Surrogate-model predictions

| Compound | Symmetry | System | Functional | Result |
|---|---|---|---|---|
| monoclinic HfO2 | P21/c | In_Hf substitution paired with substitutional Si on the O sublattice | ML-predicted HSE06 | defect-pair binding energy for In_Hf(-1) + Si_O(-1) → In_Hf–Si_O(-2) 0.41 eV |
| 4H-SiC | - | complex of C on the Si site and Ti in place of one Si atom | ML-predicted HSE06 | binding energy of the pair in charge state -1 0.26 eV |